{"compound": "orthorhombic SrAgPaS4 (strontium silver protactinium sulfide)", "space_group": "Imma", "method": "ML-HSE06 hybrid DFT", "estimated band gap [eV]": 2.25}
{"compound": "monoclinic SrLaZrTaO4P2", "space_group": "Pc", "method": "ML-HSE06 hybrid DFT", "estimated band gap [eV]": 1.23}